ML-r2SCAN gives Mn2NGe (P4/mmm) a reflectance (450 nm) of 48.6 %.
ML-r2SCAN gives BaMgCuSn2 (I-4m2) an interband ε2 (1.5 eV) of 16.5.